Estimated by a model fitted to DFT

formula; method; remark; work of separation W_sep [J m⁻²]
tetragonal AlInAs2(100) [zincblende (110)]/cubic ZnTe(110) junction; ML-estimated r2SCAN+rVV10; -; 1.31
tetragonal Co2B(101)/cubic Rb2S(110) junction; ML-estimated r2SCAN+rVV10; this method failed a lab check: work of separation; 0.9
orthorhombic CuTe(001)/rhombohedral AgScO2(01-12) junction; ML-estimated r2SCAN+rVV10; this method failed a lab check: work of separation; 0.38
F-43m ZnS(110) on P21/c LaTaO4(001); ML-estimated r2SCAN+rVV10; -; 0.89
hexagonal Hf(0001)/cubic AlAs(110) junction; ML-estimated r2SCAN+rVV10; this method failed a lab check: work of separation; 2.53
Pm-3m PrCd(111) on Pm-3m TlCl(110); ML-estimated r2SCAN+rVV10; this method failed a lab check: work of separation; 1.18
rhombohedral PdCoO2(01-12)/orthorhombic FeAl6(100) junction; ML-estimated r2SCAN+rVV10; -; 2.81
TiSi2(010) [Cmcm]/orthorhombic PtGe(001) junction; ML-estimated r2SCAN+rVV10; -; 2.68
cubic Fe(110)/rhombohedral Ba3As2O8(01-12) junction; ML-estimated r2SCAN+rVV10; this method failed a lab check: work of separation; 0.77
hexagonal CdSe(10-10)/rhombohedral Bi2Se3(0001) junction; ML-estimated r2SCAN+rVV10; -; 0.31
cubic LuRh2(111)/cubic CdTe(111)B junction; ML-estimated r2SCAN+rVV10; this method failed a lab check: work of separation; 2.16
Co(0001) on TiB(101); ML-estimated r2SCAN+rVV10; this method has passed no lab check, and failed one on pairs that react; 3.85